{"formula": "In0.9375Al0.0625As–In0.25Al0.75Sb heterointerface, coherently strained to (110)-oriented AlAs0.1875Sb0.8125", "xc": "ML-HSE06 + SOC", "remark": "this method failed a lab check", "hole barrier from the first layer into the second [eV]": -0.52}
{"formula": "Al0.6875Ga0.3125P0.625Sb0.375–Al0.25Ga0.75As0.3125P0.6875 heterointerface, coherently strained to (110)-oriented GaAs", "xc": "ML-HSE06 + SOC", "remark": "this method failed a lab check", "hole barrier from the first layer into the second [eV]": 0.37}
{"formula": "CdSe–CdSe0.6875Te0.3125 heterointerface, coherently strained to (001)-oriented Zn0.5Cd0.5Te", "xc": "ML-HSE06 + SOC", "remark": "this method failed a lab check", "hole barrier from the first layer into the second [eV]": -0.25}
{"formula": "GaAs0.75Sb0.25/GaAs on ZnSe(001)", "xc": "ML-HSE06 + SOC", "remark": "this method failed a lab check", "hole barrier from the first layer into the second [eV]": 0.38}
{"formula": "Si0.09375Ge0.90625–Sn heterointerface, coherently strained to (001)-oriented Si", "xc": "ML-HSE06 + SOC", "remark": "this method failed a lab check", "hole barrier from the first layer into the second [eV]": -0.17}
{"formula": "Al0.125Ga0.875As0.375Sb0.625–InP heterointerface, coherently strained to (001)-oriented GaSb", "xc": "ML-HSE06 + SOC", "remark": "this method failed a lab check", "hole barrier from the first layer into the second [eV]": 0.68}
{"formula": "InAs0.0625P0.9375–Hg0.375Mg0.625S0.4375Se0.5625 heterointerface, coherently strained to (001)-oriented Al0.375Ga0.625Sb", "xc": "ML-HSE06 + SOC", "remark": "this method failed a lab check", "hole barrier from the first layer into the second [eV]": 0.73}
{"formula": "Ge–Si0.15625Ge0.84375 heterointerface, coherently strained to (001)-oriented GaAs", "xc": "ML-HSE06 + SOC", "remark": "this method failed a lab check", "hole barrier from the first layer into the second [eV]": 0.12}
{"formula": "GaAs0.125Sb0.875/Al0.25Ga0.75As0.875P0.125 on In0.375Al0.625As(001)", "xc": "ML-HSE06 + SOC", "remark": "this method failed a lab check", "hole barrier from the first layer into the second [eV]": 0.87}
{"formula": "In0.1875Ga0.8125Sb/InAs on InP(001)", "xc": "ML-HSE06 + SOC", "remark": "this method failed a lab check", "hole barrier from the first layer into the second [eV]": 0.79}
{"formula": "In0.25Al0.125Ga0.625As/ZnS0.125Se0.8125Te0.0625 on GaAs(001)", "xc": "ML-HSE06 + SOC", "remark": "this method failed a lab check", "hole barrier from the first layer into the second [eV]": 0.84}
{"formula": "Si0.59375Ge0.28125Sn0.125–Ge0.96875Sn0.03125 heterointerface, coherently strained to (001)-oriented Si", "xc": "ML-HSE06 + SOC", "remark": "this method failed a lab check", "hole barrier from the first layer into the second [eV]": -0.40}
{"formula": "InAs0.25P0.75–GaAs0.75Sb0.25 heterointerface, coherently strained to (001)-oriented InP", "xc": "ML-HSE06 + SOC", "remark": "this method failed a lab check", "hole barrier from the first layer into the second [eV]": -0.57}
{"formula": "Ge–In0.0625Al0.4375Ga0.5As0.8125P0.1875 heterointerface, coherently strained to (001)-oriented GaP", "xc": "ML-HSE06 + SOC", "remark": "this method failed a lab check", "hole barrier from the first layer into the second [eV]": 0.97}
{"formula": "GaAs0.9375P0.0625–AlAs0.5P0.5 heterointerface, coherently strained to (110)-oriented Ge", "xc": "ML-HSE06 + SOC", "remark": "this method failed a lab check", "hole barrier from the first layer into the second [eV]": 0.74}
{"formula": "In0.875Ga0.125As–Zn0.25Mg0.75Se heterointerface, coherently strained to (001)-oriented GaAs", "xc": "ML-HSE06 + SOC", "remark": "this method failed a lab check", "hole barrier from the first layer into the second [eV]": 1.75}
{"formula": "GaAs0.25Sb0.75–Hg0.375Mg0.625S0.4375Te0.5625 heterointerface, coherently strained to (001)-oriented InP", "xc": "ML-HSE06 + SOC", "remark": "this method failed a lab check", "hole barrier from the first layer into the second [eV]": 1.00}
{"formula": "In0.25Al0.75As–AlAs heterointerface, coherently strained to (001)-oriented AlAs0.375Sb0.625", "xc": "ML-HSE06 + SOC", "remark": "this method failed a lab check", "hole barrier from the first layer into the second [eV]": 0.05}
{"formula": "Al0.5625Ga0.4375As0.625P0.375–Ge heterointerface, coherently strained to (001)-oriented InP", "xc": "ML-HSE06 + SOC", "remark": "this method failed a lab check", "hole barrier from the first layer into the second [eV]": -0.90}
{"formula": "AlAs–Si0.15625Ge0.84375 heterointerface, coherently strained to (110)-oriented MgS", "xc": "ML-HSE06 + SOC", "remark": "this method failed a lab check", "hole barrier from the first layer into the second [eV]": -1.11}
{"formula": "In0.8125Al0.1875P/In0.25Al0.75As0.125P0.875 on InAs0.0625P0.9375(001)", "xc": "ML-HSE06 + SOC", "remark": "this method failed a lab check", "hole barrier from the first layer into the second [eV]": 0.00}
{"formula": "In0.125Ga0.875As–GaAs0.5Sb0.5 heterointerface, coherently strained to (001)-oriented GaAs", "xc": "ML-HSE06 + SOC", "remark": "this method failed a lab check", "hole barrier from the first layer into the second [eV]": -0.59}
{"formula": "GaAs0.25Sb0.75–In0.3125Ga0.6875As0.1875P0.8125 heterointerface, coherently strained to (001)-oriented GaAs0.5625P0.4375", "xc": "ML-HSE06 + SOC", "remark": "this method failed a lab check", "hole barrier from the first layer into the second [eV]": 1.33}
{"formula": "GaAs0.125P0.5Sb0.375/AlAs0.625P0.375 on AlP(001)", "xc": "ML-HSE06 + SOC", "remark": "this method failed a lab check", "hole barrier from the first layer into the second [eV]": 1.21}